Rough figures, taken from calculations and perturbed at random.

Checked the approximate HSE06 binding energy of the complex (positive means attraction) for E<sub>F</sub> at midgap for the Li<sub>i</sub>–Al<sub>Ga</sub> center in beta-Ga<sub>2</sub>O<sub>3</sub> and got about -0.05 eV.
Within approximate HSE06, the binding energy of the complex (positive means attraction) for (As<sub>Ge</sub>-Bi<sub>Ge</sub>)<sup>••</sup> from As<sub>Ge</sub><sup>•</sup> + Bi<sub>Ge</sub><sup>•</sup> for the Bi<sub>Ge</sub>–As<sub>Ge</sub> center in Ge comes to about -0.2 eV.
Evaluating the binding energy of the complex (positive means attraction) for E<sub>F</sub> at the CBM for the Sn<sub>Hf</sub>–Nb<sub>Hf</sub> center in monoclinic HfO<sub>2</sub> with approximate HSE06 gives -0.29 eV.
Based on approximate HSE06, the binding energy of the complex (positive means attraction) for E<sub>F</sub> at the VBM for the In<sub>Sn</sub>–F<sub>O</sub> center in tetragonal SnO is estimated at about 0.32 eV.
